Machine-learning estimates for known or invented materials (not first-principles results):

chalcopyrite zinc tin antimonide | ML-HSE06+D3 | volume 29.8 Å³/atom
tetragonal Ti3CuTe2W (I4/mmm, No. 139) | ML-r²SCAN+rVV10 | volume 19.5 Å³/atom
cubic Pd3Ge (Pm-3m, No. 221) | ML-r2SCAN | sunlight absorbed by an opaque piece 35.7 %
trigonal PtSiS3 (P-31m, No. 162), at 300 K | ML-r2SCAN | four phonon percent of heat carrying phonons scattering 6.6
hexagonal Ca3AgGa3Ge2 (P-62m, No. 189) | ML-r2SCAN | mean sound speed 3.21 km/s
tetragonal CaIrZn3 (P4/nmm, No. 129) | ML-r2SCAN | interband ε2 (1 eV) 22.5
triclinic Ba2TePSe3S3 (P-1, No. 2) | ML-r²SCAN and r²SCAN+rVV10 | refractive index 2.44
orthorhombic CaTi2IrO8 (Cmmm, No. 65), at 300 K | ML-r2SCAN | lattice thermal diffusivity 2.31 mm²/s